According to ML-DD-RSH-CAM, Vac_N in orthorhombic CuS2N3 in No. 63 (remark: further charges may be stable) has an acceptor ionization energy (0/-1) of 2.1 eV.